TbCo2B2 (I4/mmm, #139) by ML-r²SCAN → hydrostatic bulk modulus 149 GPa
SrCa(SO4)2 (P-3m1, #164) by ML-r²SCAN → hydrostatic bulk modulus 59 GPa
Sc3Y2Se6 (R-3m) by ML-r2SCAN+rVV10 → hydrostatic bulk modulus 51 GPa
LiVGa2B2O8 (I4/mmm, #139) by ML-r2SCAN+U → hydrostatic bulk modulus 192 GPa
AlZn3In4Sb6P (P-1, #2) by ML-r²SCAN → hydrostatic bulk modulus 49 GPa
Pd5Al3 (Cmmm, #65) by ML-r²SCAN → hydrostatic bulk modulus 177 GPa
Ca2MnTaO6 (P21/c) by ML-r2SCAN+U → hydrostatic bulk modulus 162 GPa
WNb3 (Pm-3n) by ML-r²SCAN → hydrostatic bulk modulus 208 GPa
Pr2Ni10Ir3 (P-3) by ML-r²SCAN → hydrostatic bulk modulus 175 GPa
La2Pd2Sn (Immm, #71) by ML-r²SCAN → hydrostatic bulk modulus 82 GPa
BiSe2 (P21/c, #14) by ML-r2SCAN+rVV10 → hydrostatic bulk modulus 35 GPa
Sc6Ru5Ge (Cmmm, #65) by ML-r²SCAN → hydrostatic bulk modulus 142 GPa
Hf3AlN (Cm, #8) by ML-r²SCAN → hydrostatic bulk modulus 155 GPa
MgPdIn2 (Cmcm, #63) by ML-r²SCAN → hydrostatic bulk modulus 77 GPa
MnFe5As (P4/mmm) by ML-r²SCAN → hydrostatic bulk modulus 123 GPa
Rh3In2Al (Cmmm, #65) by ML-r2SCAN+rVV10 → hydrostatic bulk modulus 186 GPa
CaAsP2 (P-1, #2) by ML-r²SCAN → hydrostatic bulk modulus 48 GPa
Rb2SnSb2Se6 (P-3, #147) by ML-r2SCAN+rVV10 → hydrostatic bulk modulus 24 GPa
TiVIn8W (C2/m, #12) by ML-r²SCAN → hydrostatic bulk modulus 75 GPa
HoCuAu (Ima2, #46) by ML-r²SCAN → hydrostatic bulk modulus 103 GPa
Tl4Te3 (P21/c, #14) by ML-r2SCAN+rVV10 → hydrostatic bulk modulus 25 GPa
TaNiSn (P-62m, #189) by ML-r²SCAN → hydrostatic bulk modulus 177 GPa
InBi2 (P4/nmm, #129) by ML-r²SCAN → hydrostatic bulk modulus 40 GPa
NiMn2V3(AsO4)6 (R3, #146) by ML-r2SCAN+U → hydrostatic bulk modulus 110 GPa
Sn12Pd9Ru2RhO6 (P-4m2, #115) by ML-r²SCAN → hydrostatic bulk modulus 124 GPa
Sc2Pd4GeSn (R-3m, #166) by ML-r²SCAN → hydrostatic bulk modulus 136 GPa
Rb3Na3N2O8 (I-42d) by ML-r²SCAN → hydrostatic bulk modulus 34 GPa
Ba(AsF6)2 (P-4m2, #115) by ML-r2SCAN+rVV10 → hydrostatic bulk modulus 17 GPa
BaAuGa2Sn (I4mm, #107) by ML-r²SCAN → hydrostatic bulk modulus 57 GPa
La3Cu2Ga2 (Immm, #71) by ML-r²SCAN → hydrostatic bulk modulus 53 GPa
YPd2Ga (P63/mmc, #194) by ML-r²SCAN → hydrostatic bulk modulus 113 GPa
MgZr2MoN4 (I-4m2, #119) by ML-r²SCAN → hydrostatic bulk modulus 245 GPa